Q: What does ML-r2SCAN+rVV10 with HSE06 band edges give for the silica(01$\bar{1}$1) [P3$_2$21]/copper indium diselenide (110) [I$\bar{4}$2d] interface?
A: The hole barrier from SiO$_2$ into CuInSe$_2$ is -3.58 eV.

Q: What does ML-r2SCAN+rVV10 with HSE06 band edges give for the magnesium oxide (100) [Fm$\bar{3}$m]/CaGeN$_2$(100) [I$\bar{4}$2d] interface?
A: The hole barrier from MgO into CaGeN$_2$ is -1.48 eV.

Q: What does ML-r2SCAN+rVV10 with HSE06 band edges give for I4/mmm Ba4As2O(001) on Fm-3m Li2Se(110)?
A: The hole barrier from Ba$_4$As$_2$O into Li$_2$Se is 1.56 eV.

Q: What does ML-r2SCAN+rVV10 with HSE06 band edges give for Pna21 CdP2(100) on R-3m RbTmS2(10-11) (remark: 4f levels left out)?
A: The hole barrier from CdP$_2$ into RbTmS$_2$ is 1.33 eV.

Q: What does ML-r2SCAN+rVV10 with HSE06 band edges give for the Sr$_3$BiN(110) [Pm$\bar{3}$m]/molybdenum diselenide (0001) [P6$_3$/mmc] interface?
A: The hole barrier from Sr$_3$BiN into MoSe$_2$ is 1.14 eV.

Task: estimate the ML-r2SCAN+rVV10 with HSE06 band edges result for the titanium disulfide (0001) [P$\bar{3}$m1]/copper gallium sulfide (101) [I$\bar{4}$2d] interface.
Answer: hole barrier from TiS$_2$ into CuGaS$_2$ 0.32 eV

Q: What does ML-r2SCAN+rVV10 with HSE06 band edges give for I4/mmm K2MgH4(001) on Aea2 Si2CN4(100)?
A: The hole barrier from K$_2$MgH$_4$ into Si$_2$CN$_4$ is 0.85 eV.

Q: What does ML-r2SCAN+rVV10 with HSE06 band edges give for the tricalcium tungstate (010) [P2$_1$/c]/magnesium oxide (100) [Fm$\bar{3}$m] interface?
A: The hole barrier from Ca$_3$WO$_6$ into MgO is -0.58 eV.

Task: estimate the ML-r2SCAN+rVV10 with HSE06 band edges result for the hafnium silicate (110) [I4$_1$/amd]/SrBi$_2$O$_4$(100) [C2/m] interface.
Answer: hole barrier from HfSiO$_4$ into SrBi$_2$O$_4$ -1.77 eV

Task: estimate the ML-r2SCAN+rVV10 with HSE06 band edges result for the calcium oxide (100) [Fm$\bar{3}$m]/zinc tungstate (010) [P2/c] interface.
Answer: hole barrier from CaO into ZnWO$_4$ 1.50 eV

Task: estimate the ML-r2SCAN+rVV10 with HSE06 band edges result for the Ge$_4$As$_2$Te$_7$(0001) [R$\bar{3}$m]/cesium hexachlorostannate (111) [Fm$\bar{3}$m] interface.
Answer: hole barrier from Ge$_4$As$_2$Te$_7$ into Cs$_2$SnCl$_6$ 3.43 eV

Q: What does ML-r2SCAN+rVV10 with HSE06 band edges give for the scandium vanadate (101) [I4$_1$/amd]/InGaO$_3$(10$\bar{1}$2) [P6$_3$/mmc] interface?
A: The hole barrier from ScVO$_4$ into InGaO$_3$ is 0.14 eV.

Q: What does ML-r2SCAN+rVV10 with HSE06 band edges give for the Ho$_2$O$_2$Se(01$\bar{1}$1) [P$\bar{3}$m1]/lanthanum yttrium oxide (110) [Pnma] interface (remark: 4f levels left out)?
A: The hole barrier from Ho$_2$O$_2$Se into LaYO$_3$ is 1.67 eV.

Task: estimate the ML-r2SCAN+rVV10 with HSE06 band edges result for the Bi$_2$TeO$_5$(100) [Aem2]/CuScS$_2$(11$\bar{2}$0) [P3m1] interface.
Answer: hole barrier from Bi$_2$TeO$_5$ into CuScS$_2$ -1.99 eV

Task: estimate the ML-r2SCAN+rVV10 with HSE06 band edges result for the InGaSb$_2$(001) [P$\bar{4}$m2] [zincblende (100)]/NaMgAs(001) [P4/nmm] interface.
Answer: hole barrier from InGaSb$_2$ into NaMgAs 1.04 eV

Q: What does ML-r2SCAN+rVV10 with HSE06 band edges give for I4/mmm Ba3In2O6(001) on Pm-3m SrTiO3(100)?
A: The hole barrier from Ba$_3$In$_2$O$_6$ into SrTiO$_3$ is 0.18 eV.

Task: estimate the ML-r2SCAN+rVV10 with HSE06 band edges result for the potassium zinc fluoride (100) [Pm$\bar{3}$m]/Sr$_2$In$_2$O$_5$(100) [Ima2] interface.
Answer: hole barrier from KZnF$_3$ into Sr$_2$In$_2$O$_5$ -3.27 eV

Q: What does ML-r2SCAN+rVV10 with HSE06 band edges give for the barium zinc fluoride (010) [Cmc2$_1$]/lead telluride (100) [Fm$\bar{3}$m] interface?
A: The hole barrier from BaZnF$_4$ into PbTe is -4.65 eV.

Q: What does ML-r2SCAN+rVV10 with HSE06 band edges give for the strontium disulfide (112) [I4/mcm]/CuBSe$_2$(110) [I$\bar{4}$2d] interface, coincidence cell 2?
A: The hole barrier from SrS$_2$ into CuBSe$_2$ is -0.09 eV.

Q: What does ML-r2SCAN+rVV10 with HSE06 band edges give for the calcium fluoride (110) [Fm$\bar{3}$m]/La$_3$TaO$_7$(001) [Cmcm] interface, coincidence cell 2?
A: The hole barrier from CaF$_2$ into La$_3$TaO$_7$ is -3.21 eV.

Q: What does ML-r2SCAN+rVV10 with HSE06 band edges give for the molybdenum ditelluride (0001) [P6$_3$/mmc]/iridium trifluoride (0001) [R$\bar{3}$c] interface?
A: The hole barrier from MoTe$_2$ into IrF$_3$ is 0.26 eV.

Q: What does ML-r2SCAN+rVV10 with HSE06 band edges give for the antimony selenide (101) [Pnma]/lanthanum zirconate (110) [Fd$\bar{3}$m] interface?
A: The hole barrier from Sb$_2$Se$_3$ into La$_2$Zr$_2$O$_7$ is 1.84 eV.

Task: estimate the ML-r2SCAN+rVV10 with HSE06 band edges result for the silver aluminum selenide (101) [I$\bar{4}$2d]/copper aluminum oxide (01$\bar{1}$2) [R$\bar{3}$m] interface.
Answer: hole barrier from AgAlSe$_2$ into CuAlO$_2$ 0.56 eV

Task: estimate the ML-r2SCAN+rVV10 with HSE06 band edges result for Fm-3m PbF2(110) on Pbcn Rh2S3(001), fit 2.
Answer: hole barrier from PbF$_2$ into Rh$_2$S$_3$ -2.00 eV